Rough figures, taken from calculations and perturbed at random

[approximate HSE06] monoclinic HfO2 (P21/c), complex of substitutional Si on the Hf sublattice and W replacing a Hf atom: charge-conserving binding energy for Si_Hf(+1) + W_Hf(+2) → Si_Hf–W_Hf(+3) = 0.78 eV
[approximate HSE06] α-Al2O3, N substituting for O with the Ga_Al substitutional defect as its nearest neighbour: ε(0/-1) above the valence band maximum = 2.33 eV
[approximate HSE06] c-Si, interstitial cobalt beside a Sn_Si substitution: charge-neutral pair binding energy = 0.4 eV